* W (Pm-3n), dilute Ba solute: ML-r2SCAN impurity solution energy relative to its pure element 7.35 eV